Estimated by a model fitted to DFT

I4/m Hf5Te4(110) on Pm-3m ZrRu(100) / surrogate r2SCAN+rVV10 / separation work: 2.77 J m-2
Pnma dicalcium germanide (001) covered by P-3m1 silicon ditelluride (01-11) / surrogate r2SCAN+rVV10 (remark: this method failed a lab check: work of separation) / separation work: 1.24 J m-2
CuAu(101)/lithium tantalate (11−20) / surrogate r2SCAN+rVV10 (remark: this method failed a lab check: a work of adhesion's change between two substrates) / ideal work of separation (W_sep): 1.12 J m-2
C2/m Ni3Sn4(001) on Pnma Sb2Se3(100) / surrogate r2SCAN+rVV10 (remark: this method failed a lab check: work of separation) / separation work: 0.73 J m-2
P21/c Pt5Se4(001) covered by Fd-3m YPt2(110) / surrogate r2SCAN+rVV10 / separation work: 1.98 J m-2
P21/c PrCuS2(001) covered by R-3 bismuth triiodide (0001) / surrogate r2SCAN+rVV10 / separation work: 0.26 J m-2
Pca21 hafnium oxide (110) covered by F-43m gallium arsenide (110) / surrogate r2SCAN+rVV10 / separation work: 0.8 J m-2
Cmcm titanium disilicide (001) covered by P4132 Ta3Al2C(100) / surrogate r2SCAN+rVV10 / separation work: 3.6 J m-2
Cmmm BiTi8O7(010) on Pnma FeB(110) / surrogate r2SCAN+rVV10 / separation work: 2.4 J m-2
Im-3m iron(100) covered by I4/mmm indium(110) / surrogate r2SCAN+rVV10 / separation work: 2.69 J m-2
P4/mmm CoPt(001) on I4/mmm ZrH2(101) / surrogate r2SCAN+rVV10 / separation work: 3.55 J m-2
Im-3m tungsten(110) covered by P63/mcm Hf5Al3N(10-10) / surrogate r2SCAN+rVV10 / separation work: 5.01 J m-2